ML estimates (not simulated directly).

Zr3Ba2S8 [C2/m] (T = 300 K) was studied in ML-r²SCAN+rVV10, where its lattice thermal conductivity κ_L for 100 nm grains equals 1.68 W/(m·K).

Within ML-r²SCAN+U, CrCoNiO4 [P1] (T = 300 K) is found to have a lattice thermal conductivity κ_L for 100 nm grains of 14.9 W/(m·K).